{"formula": "Y12Si5Ru5PtRh", "sg": "P1", "xc": "ML-r²SCAN", "formation enthalpy [eV atom⁻¹]": -0.8}
{"formula": "BaSr2Ga2Sn2", "sg": "Ibam", "xc": "ML-r²SCAN", "formation enthalpy [eV atom⁻¹]": -0.7}
{"formula": "NH4I", "sg": "P4/nmm", "xc": "ML-HSE", "formation enthalpy [eV atom⁻¹]": -0.5}
{"formula": "zirconium iridium silicide (ZrIr3Si2)", "sg": "C2/m", "xc": "ML-r²SCAN", "formation enthalpy [eV atom⁻¹]": -0.9}
{"formula": "intermetallic Mg2IrAl2", "sg": "P4/nmm", "xc": "ML-r²SCAN", "formation enthalpy [eV atom⁻¹]": -0.4}
{"formula": "cobalt palladium telluride (CoPd5Te4)", "sg": "I222", "xc": "ML-r²SCAN", "formation enthalpy [eV atom⁻¹]": -0.3}
{"formula": "Sn13H18ClNO", "sg": "Cc", "xc": "ML-r2SCAN+rVV10", "formation enthalpy [eV atom⁻¹]": -0.1}
{"formula": "SnTi4P2N", "sg": "P-3m1", "xc": "ML-r²SCAN", "formation enthalpy [eV atom⁻¹]": -1.2}